Calculated results with some random noise added

Within approximate HSE06, the complex formed by a vacancy on the Te sublattice and a vacancy on the Te sublattice in zinc-blende ZnTe (remark: v_Te–v_Te can rearrange into a lower defect; v_Te can rearrange into a lower defect) is found to have a binding energy (positive if they attract) (v_Te(0) + v_Te(0) → v_Te–v_Te(0)) of 0.61 eV.

Within approximate HSE06, the complex formed by a substitutional C dopant and a substitutional C dopant in diamond-cubic germanium (No. 227) is found to have a binding energy (positive if they attract) (C_Ge(0) + C_Ge(0) + 3 e⁻ → C_Ge–C_Ge(-3)) of -0.48 eV.